Surrogate-model predictions

According to estimated r2SCAN+rVV10, a MAX-phase Ti2AlN(0001)/rhombohedral InF3(0001) junction (remark: this method failed a lab check: work of separation) has a work of separation of 4.77 J/m².

According to estimated r2SCAN+rVV10, a tetragonal InBi(001)/tetragonal BaO2(001) junction (remark: this method failed a lab check: work of separation) has a work of separation of 0.42 J/m².

According to estimated r2SCAN+rVV10, a rhombohedral Ni3Se2(01-12)/cubic SrMg(110) junction has a work of separation of 2.02 J/m².

According to estimated r2SCAN+rVV10, P63/mcm Mn5Ge3(10-10) on Ia-3 In2O3(110) (remark: this method failed a lab check: work of separation) has a work of separation of 1.81 J/m².

At the estimated r2SCAN+rVV10 level, a β-W(100)/marcasite-type NiSb2(010) junction shows a work of separation of 3.22 J/m².

At the estimated r2SCAN+rVV10 level, a rhombohedral Y2C(0001)/rhombohedral RbPrSe2(10-14) junction (remark: this method failed a lab check: work of separation) shows a work of separation of 0.99 J/m².

At the estimated r2SCAN+rVV10 level, an antiperovskite Ti3InN(111)/hexagonal Hf(0001) junction shows a work of separation of 4.12 J/m².

At the estimated r2SCAN+rVV10 level, a cubic ZnS(110)/pyrochlore Lu2Sn2O7(110) junction shows a work of separation of 0.9 J/m².